Estimated by a model fitted to DFT

| Crystal | Functional | Remark | Work of interfacial separation [J/m2] |
|---|---|---|---|
| trigonal MgBr2 (0001) covered by tetragonal PdHg (101) | ML-predicted r2SCAN+rVV10 | this method failed a lab check: work of separation | 0.29 |
| 413 MAX phase AlTi4N3 (0001) covered by orthorhombic HfTe5 (010) | ML-predicted r2SCAN+rVV10 | - | 2.14 |
| Pnma Ni3B(011) on Pnma Nb2C(100) | ML-predicted r2SCAN+rVV10 | - | 4.45 |
| cubic MgS (100) covered by trigonal Ac2O3 (0001) | ML-predicted r2SCAN+rVV10 | - | 1.26 |
| P21/c MoO2(010) on I4/mcm TiSb2(110) | ML-predicted r2SCAN+rVV10 | - | 2.27 |
| P42/mnm RuO2(101) on C2/m Sr2Ru3O10(10-1) | ML-predicted r2SCAN+rVV10 | - | 1.58 |
| tetragonal PdHg (101) covered by Chevrel-phase Mo3Te4 (10-11) | ML-predicted r2SCAN+rVV10 | - | 1.11 |
| tetragonal K2PdCl4 (001) covered by monoclinic HfZrO4 (001) [ferroelectric hafnia (100)] | ML-predicted r2SCAN+rVV10 | - | 0.24 |